Estimated by a model fitted to DFT

- 3C-SiC, B_C-O_Si pair: estimated HSE06 binding energy with the Fermi level at the valence band's top 2.02 eV
- monoclinic HfO2 in P21/c, Sr_Hf substitutional defect paired with the Be-on-Hf substitution at nearest-neighbour distance: estimated HSE06 stabilization energy of the pair in Be_Hf(+1) + Sr_Hf(0) → Be_Hf–Sr_Hf(+1) 1.95 eV
- diamond, Mn at a C site paired with Mn on the C site: surrogate HSE06 energy gain upon Mn_C(0) + Mn_C(0) → Mn_C–Mn_C(0) 2.66 eV
- alpha-GaN, Li_Ga-Cr_i pair: ML-HSE06 stabilization energy of the pair in Li_Ga(-1) + Cr_i(+3) → Li_Ga–Cr_i(+2) 3.66 eV
- zinc-blende GaAs, one Ti atom in place of a host Ga atom in the first coordination shell of O at a site normally held by As: surrogate HSE06 binding energy associated with O_As(+1) + Ti_Ga(+1) → O_As–Ti_Ga(+2) 0.04 eV
- α-quartz SiO2, F substituting for O next to an extra, interstitial C atom: ML-predicted HSE06 pair binding energy (F_O(+1) + C_i(+2) → F_O–C_i(+3)) -1.68 eV
- HfZrO4 in Pc, single In atom replacing Zr adjacent to the Si_O substitutional defect, an ordered alloy: surrogate HSE06 binding energy of the pair in charge state +5 1.71 eV
- θ-Al2O3, substitutional P on the O site paired with Ta at a site normally held by Al at nearest-neighbour distance: ML-predicted HSE06 energy released by the reaction P_O(-1) + Ta_Al(0) → P_O–Ta_Al(-1) 0.78 eV
- cubic BN, nearest-neighbour pair of a single O atom replacing N and a single W atom replacing B: ML-HSE06 binding energy for E_F pinned at mid-gap -0.2 eV
- 2H-MoS2, P on S's site next to interstitial N: ML-estimated HSE06 complex binding energy, P_S(-1) + N_i(+1) → P_S–N_i(0) 1.36 eV
- SiGe, ordered as zinc blende (the real alloy is random), As_Si-Ta_Ge complex: ML-HSE06 binding energy of the +2 complex -0.18 eV
- diamond cubic Si in Fd-3m, In at a Si site paired with a N atom at an interstitial site: ML-estimated HSE06 fixed-charge binding energy for In_Si(-1) + N_i(+1) → In_Si–N_i(0) 1.09 eV
- anatase TiO2, complex of a Se atom occupying an O site and a V_Ti vacancy: surrogate HSE06 complex binding energy for total charge -4 0.91 eV
- zircon-type ZrSiO4, Ca atom occupying a Si site paired with Hf substituting for Zr: estimated HSE06 binding energy in the neutral charge state 0.34 eV
- tetragonal SrTiO3, As_Ti-Fe_i complex: ML-predicted HSE06 binding energy of the pair in charge state -1 0.26 eV
- monoclinic ZrO2 in P21/c, Cl_O-Be_i pair: ML-estimated HSE06 charge-conserving binding energy for Cl_O(0) + Be_i(0) → Cl_O–Be_i(0) 0.39 eV